Surrogate-model predictions

Crystal & Theory & Remark & Ideal work of separation [J/m²] \\
\hline
Be(0001)/Hf2S(0001) stack & ML-estimated r2SCAN+rVV10 & - & 3.75 \\
Rh(111)/NaHoS2(0001) stack & ML-estimated r2SCAN+rVV10 & this method failed a lab check: work of separation & 0.54 \\
NbIr(110)/Li2Te(111) stack & ML-estimated r2SCAN+rVV10 & this method failed a lab check: work of separation & 1.21 \\
Cu2GeTe3(101)/TiGa3(112) stack & ML-estimated r2SCAN+rVV10 & - & 1.41 \\
Cu6Sn5(110)/Ca3VN3(001) stack & ML-estimated r2SCAN+rVV10 & this method failed a lab check: work of separation & 1.55 \\
I41md TaAs(103) on Pm-3m BaMoO3(110) & ML-estimated r2SCAN+rVV10 & - & 1.01 \\
CoSi(111)/fcc Co(111) stack & ML-estimated r2SCAN+rVV10 & - & 3.71 \\
CoB(001)/cubic HfO2(111) stack & ML-estimated r2SCAN+rVV10 & this method failed a lab check: work of separation & 1.49 \\
Ge(111)/MgO(100) stack & ML-estimated r2SCAN+rVV10 & - & 0.54 \\
P-43m Cu3TaS4(110) on P21/c La2Si2O7(011) & ML-estimated r2SCAN+rVV10 & - & 1.02 \\
R-3m KYS2(10-14) on F-43m BeTe(110) & ML-estimated r2SCAN+rVV10 & - & 0.47 \\
Pd7Se2(10-1)/DyH2(110) stack & ML-estimated r2SCAN+rVV10 & - & 2.71 \\
hexagonal Co(0001)/Be(10-11) stack & ML-estimated r2SCAN+rVV10 & - & 4.79 \\
Pd4S(100)/La2Sn2O7(100) stack & ML-estimated r2SCAN+rVV10 & this method failed a lab check: work of separation & 1.77 \\
Mo3B2(201)/LuPd(110) stack & ML-estimated r2SCAN+rVV10 & - & 3.45 \\
Pb(111)/LaRu2(111) stack & ML-estimated r2SCAN+rVV10 & - & 2.01 \\